Surrogate-model predictions

Calculations on Nb3B4(001) (Immm)/BaAg5(11-21) (P6/mmm) with estimated r2SCAN+rVV10 yield a W_sep of 2.5 J m⁻².